Estimated by a model fitted to DFT

formula & system & functional & migration barrier [eV] \\
\hline
zincblende InP & Mo$_{\mathrm{i}}$ diffusion, charge state +3 & ML-predicted r2SCAN & 1.62 \\
hexagonal La$_{2}$O$_{3}$ & vacancy-assisted diffusion of substitutional carbon on oxygen sites, charge state -2 & surrogate r2SCAN & 2.16 \\